## amorphous Sb68Ta32 oxide
ML-HSE06 results
remark: a learned potential made the glass
estimated Eg including tail states: 3.8 eV

## Ge (111) covered by Ti2Ga3
ML-r2SCAN results
areal energy density of the interface: 0.8 J/m²

## Y2InSi3Ni2 (Cmcm, No. 63)
ML-r2SCAN results
shear modulus: 68 GPa

## TiTa14Nb (Cmmm)
ML-r2SCAN results
Drude plasma frequency: 6.3 eV